Machine-learning estimates for known or invented materials.

Ba-Li-La-O glass (cation ratio Ba:Li:La = 48:29:23) was studied in ML-r2SCAN with HSE06's shift (remark: a learned potential made the glass; this method failed a lab check), where its estimated band gap energy by the Tauc method equals 3.97 eV.

Zr-Sc-Si-Bi-O glass (cation ratio Zr:Sc:Si:Bi = 70:12:10:8) was studied in ML-r2SCAN with HSE06's shift (remark: a learned potential made the glass; this method failed a lab check), where its estimated band gap energy by the Tauc method equals 4.72 eV.

indium-arsenic-selenium glass (5 at.% In, 17 at.% As and 78 at.% Se) was studied in ML-r2SCAN with HSE06's shift (remark: a learned potential made the glass; this method failed a lab check), where its estimated band gap energy by the Tauc method equals 1.43 eV.

Within ML-r2SCAN with HSE06's shift, Ti-Ge-La-O glass (cation ratio Ti:Ge:La = 70:25:5) (remark: a learned potential made the glass; this method failed a lab check) is found to have an estimated band gap energy by the Tauc method of 4.19 eV.

Within ML-r2SCAN with HSE06's shift, Y-Zr-Ti-O glass (cation ratio Y:Zr:Ti = 41:38:21) (remark: a learned potential made the glass; this method failed a lab check) is found to have an estimated band gap energy by the Tauc method of 4.52 eV.

germanium-arsenic-tellurium-sulfur glass (33 at.% Ge, 20 at.% As, 29 at.% Te and 18 at.% S) was studied in ML-r2SCAN with HSE06's shift (remark: a learned potential made the glass; this method failed a lab check), where its estimated band gap energy by the Tauc method equals 0.70 eV.

Si37.5Al2.8O20.9N38.8 glass was studied in ML-r2SCAN with HSE06's shift (remark: a learned potential made the glass; this method failed a lab check), where its estimated band gap energy by the Tauc method equals 4.96 eV.

Within ML-r2SCAN with HSE06's shift, amorphous Al78Si10Ti9Zn3 oxide (remark: a learned potential made the glass; this method failed a lab check) is found to have an estimated band gap energy by the Tauc method of 4.36 eV.

Within ML-r2SCAN with HSE06's shift, amorphous Hf45Al37Co18 oxynitride with 11% N (remark: a learned potential made the glass; this method failed a lab check) is found to have an estimated band gap energy by the Tauc method of 4.16 eV.

Within ML-r2SCAN with HSE06's shift, silicon-tellurium-sulfur glass (13 at.% Si, 56 at.% Te and 31 at.% S) (remark: a learned potential made the glass; this method failed a lab check) is found to have an estimated band gap energy by the Tauc method of 0.71 eV.

Within ML-r2SCAN with HSE06's shift, amorphous Sb80Al20 oxynitride with 45% N (remark: a learned potential made the glass; this method failed a lab check) is found to have an estimated band gap energy by the Tauc method of 2.65 eV.

Within ML-r2SCAN with HSE06's shift, amorphous Si85W15 oxynitride with 13% N (remark: a learned potential made the glass; this method failed a lab check) is found to have an estimated band gap energy by the Tauc method of 4.28 eV.

Within ML-r2SCAN with HSE06's shift, Al-Nb-Si-O glass (cation ratio Al:Nb:Si = 74:15:11) (remark: a learned potential made the glass; this method failed a lab check) is found to have an estimated band gap energy by the Tauc method of 4.52 eV.

Within ML-r2SCAN with HSE06's shift, amorphous Si68Cr22Ti10 oxide (remark: a learned potential made the glass; this method failed a lab check) is found to have an estimated band gap energy by the Tauc method of 4.44 eV.

Mg-doped ZrO2 glass (24 cation % Mg) was studied in ML-r2SCAN with HSE06's shift (remark: a learned potential made the glass; this method failed a lab check), where its estimated band gap energy by the Tauc method equals 5.21 eV.

Within ML-r2SCAN with HSE06's shift, Hf/La-doped ZrO2 glass (11 cation % Hf and 10 cation % La) (remark: a learned potential made the glass; this method failed a lab check) is found to have an estimated band gap energy by the Tauc method of 5.14 eV.

amorphous Ge42Ti26Ba19Si13 oxide was studied in ML-r2SCAN with HSE06's shift (remark: a learned potential made the glass; this method failed a lab check), where its estimated band gap energy by the Tauc method equals 4.62 eV.

Within ML-r2SCAN with HSE06's shift, Ge/B-doped Al2O3 glass (14 cation % Ge and 9 cation % B) (remark: a learned potential made the glass; this method failed a lab check) is found to have an estimated band gap energy by the Tauc method of 5.01 eV.

Within ML-r2SCAN with HSE06's shift, amorphous Mo69Si31 oxynitride with 17% N (remark: a learned potential made the glass; this method failed a lab check) is found to have an estimated band gap energy by the Tauc method of 3.57 eV.

Within ML-r2SCAN with HSE06's shift, arsenic-antimony-tellurium-sulfur glass (17 at.% As, 43 at.% Sb, 24 at.% Te and 16 at.% S) (remark: a learned potential made the glass; this method failed a lab check) is found to have an estimated band gap energy by the Tauc method of 0.54 eV.

La28.8Si13.6O32.3N25.4 glass was studied in ML-r2SCAN with HSE06's shift (remark: a learned potential made the glass; this method failed a lab check), where its estimated band gap energy by the Tauc method equals 3.40 eV.

Within ML-r2SCAN with HSE06's shift, Al-Ba-Pb-O glass (cation ratio Al:Ba:Pb = 37:37:26) (remark: a learned potential made the glass; this method failed a lab check) is found to have an estimated band gap energy by the Tauc method of 3.24 eV.

Hf-B-Lu-O glass (cation ratio Hf:B:Lu = 69:20:11) was studied in ML-r2SCAN with HSE06's shift (remark: a learned potential made the glass; this method failed a lab check), where its estimated band gap energy by the Tauc method equals 5.60 eV.

Ta-Si-Zr-Ti-O glass (cation ratio Ta:Si:Zr:Ti = 43:27:18:12) was studied in ML-r2SCAN with HSE06's shift (remark: a learned potential made the glass; this method failed a lab check), where its estimated band gap energy by the Tauc method equals 4.61 eV.

Within ML-r2SCAN with HSE06's shift, Si-P-Na-La-O glass (cation ratio Si:P:Na:La = 48:30:17:5) (remark: a learned potential made the glass; this method failed a lab check) is found to have an estimated band gap energy by the Tauc method of 6.90 eV.

amorphous Ag60Ga40 oxide was studied in ML-r2SCAN with HSE06's shift (remark: a learned potential made the glass; this method failed a lab check), where its estimated band gap energy by the Tauc method equals 2.17 eV.

Zn-doped Al2O3 glass (12 cation % Zn) was studied in ML-r2SCAN with HSE06's shift (remark: a learned potential made the glass; this method failed a lab check), where its estimated band gap energy by the Tauc method equals 4.84 eV.

amorphous Si20In22Te58 was studied in ML-r2SCAN with HSE06's shift (remark: a learned potential made the glass; this method failed a lab check), where its estimated band gap energy by the Tauc method equals 1.02 eV.

Within ML-r2SCAN with HSE06's shift, Al26.2Zr9.6Sc5.2Y2.6O28.8N27.6 glass (remark: a learned potential made the glass; this method failed a lab check) is found to have an estimated band gap energy by the Tauc method of 3.71 eV.

amorphous Bi64Si25W11 oxide was studied in ML-r2SCAN with HSE06's shift (remark: a learned potential made the glass; this method failed a lab check), where its estimated band gap energy by the Tauc method equals 3.70 eV.

amorphous Si72Hf28 oxide was studied in ML-r2SCAN with HSE06's shift (remark: a learned potential made the glass; this method failed a lab check), where its estimated band gap energy by the Tauc method equals 6.30 eV.

Within ML-r2SCAN with HSE06's shift, tin-tellurium-sulfur glass (18 at.% Sn, 27 at.% Te and 55 at.% S) (remark: a learned potential made the glass; this method failed a lab check) is found to have an estimated band gap energy by the Tauc method of 0.90 eV.